Estimated by a model fitted to DFT

Formula  Method  Remark  Work of separation [J/m²]
Ca₂V₂O₇(001) (P1̄)/WSe₂(0001) (P6₃/mmc)  surrogate r2SCAN+rVV10  -  0.33
W(100) (Im3̄m)/TbMg(100) (Pm3̄m)  surrogate r2SCAN+rVV10  -  3.49
Pd₇Se₄(110) (P2₁2₁2)/NaHoS₂(0001) (R3̄m)  surrogate r2SCAN+rVV10  this method failed a lab check: work of separation  0.78
Ce(001)/MoN-terminated MoN(112̄0) (δ-MoN structure) interface  surrogate r2SCAN+rVV10  this method has passed no lab check, and failed one on pairs that react  3.59
NbGe₂(0001) (P6₂22)/LiAlSi(110) (F4̄3m)  surrogate r2SCAN+rVV10  this method failed a lab check: work of separation  1.89
Fm-3m ScS(100) on Pm-3m LaZn(100)  surrogate r2SCAN+rVV10  -  1.6
ZrSi₂(001) (Cmcm)/PdTe(0001) (P6₃/mmc)  surrogate r2SCAN+rVV10  -  2.63
VIr₃(100) (Pm3̄m)/HfPdSn(100) (F4̄3m)  surrogate r2SCAN+rVV10  this method failed a lab check: work of separation  4.25
Pm-3m ZrIr3(110) on C2/m Ga2O3(100)  surrogate r2SCAN+rVV10  this method failed a lab check: work of separation  1.63
P6/mmm YCu5(0001) on Pmmn Cu3Al(021)  surrogate r2SCAN+rVV10  -  3.38
SrGa₄(112) (I4/mmm)/ZrNi₃(0001) (P6₃/mmc)  surrogate r2SCAN+rVV10  -  2.62
Cu₂GeTe₃(010) (Imm2)/MgMoO₄(110) (C2/m)  surrogate r2SCAN+rVV10  this method failed a lab check: work of separation  0.25